Neural-network predictions:

| compound | symmetry | functional | plasma frequency [eV] |
|---|---|---|---|
| Ca5Se | Cmmm, #65 | ML-DFT (r2SCAN) | 2.77 |
| Sr4ZnRh3S12 | Im-3m | ML-r²SCAN+U | 2.14 |
| LaY3Fe6Pt2 | Cmcm, #63 | ML-DFT (r2SCAN) | 2.29 |
| CrCuAgTe4 | P2/m, #10 | ML-r²SCAN+rVV10 | 3.06 |